Throughout this document, values are a machine-learned model's estimates of what the named functional would produce, not calculations or measurements. Some random noise has been added.

ML-estimated r2SCAN puts the segregation energy per atom (most stable interface position minus a position inside the semiconductor) for a single Co interstitial at the interface that SiGe(100) forms with ZrGe2 (C49) (remark: an idealized interface) at -2.14 eV.
With the ML-estimated r2SCAN functional, the dopant segregation energy (positive if the dopant prefers the semiconductor interior to every interface site) for an interface between Ni3Ge and Si(110) containing Zr at an interstitial site (remark: an idealized interface) works out to -3.4 eV.
[ML-estimated r2SCAN] The best-site segregation energy for the Er5Si3/Si(111) heterointerface hosting the Ni interstitial (remark: an idealized interface) is -1.9 eV.
Entry for the Sn_Si substitutional defect sitting between the NbGe2 film and the Si(110) surface (remark: an idealized interface): ML-estimated r2SCAN segregation energy (energy change on moving the dopant from inside the semiconductor to its most stable interface site) = -0.6 eV.
In the case of interstitial vanadium placed at the a-SiO2-on-Si(100) interface (remark: an idealized interface; a learned potential made the glass), the interface segregation energy (lowest-energy interface site minus semiconductor bulk site) from ML-estimated r2SCAN is 0.51 eV.
In the ML-estimated r2SCAN description of the Te_Ge substitutional defect where ZrSi meets Ge(100) (remark: an idealized interface), the segregation energy per atom (most stable interface position minus a position inside the semiconductor) is -2.7 eV.
When an interface between Ga (α-gallium) and SiGe(100) containing the S_Si substitutional defect (remark: an idealized interface) is treated with ML-estimated r2SCAN, the energy of segregation (dopant at the optimal interface site minus dopant in the semiconductor) is -1.9 eV.
At the ML-estimated r2SCAN level, the interface segregation energy (referenced to the dopant inside the semiconductor, negative if the best interface site attracts it) for interstitial Hf where TaC (rock salt) meets SiGe(110) (remark: an idealized interface) is -3.47 eV.
Note that the ML-estimated r2SCAN interfacial segregation energy (energy at the preferred interface site, taking the semiconductor interior as zero) for Ge substituting for Si sitting between the Nb3In (relaxed from COD 1538629) film and the Si(111) surface (remark: an idealized interface) is -0.1 eV.
As for a single N interstitial at the plane of contact between TiGe2 and Si(111) (remark: an idealized interface), the dopant segregation energy (best interface site relative to the semiconductor interior, negative if the interface is preferred) with ML-estimated r2SCAN comes out at -1.59 eV.
In ML-estimated r2SCAN, the dopant segregation energy (best interface site relative to the semiconductor interior, negative if the interface is preferred) associated with substitutional Mg at the a-Hf0.6Mg0.4O1.6/Si(100) interface (remark: an idealized interface; a learned potential made the glass) is -1.70 eV.
If you need the segregation energy (minimum dopant energy over interface sites minus its energy within the semiconductor) for F at an interstitial site at an interface site in the Lu3Si5/Ge(111) stack (remark: an idealized interface), ML-estimated r2SCAN gives about -2.9 eV.
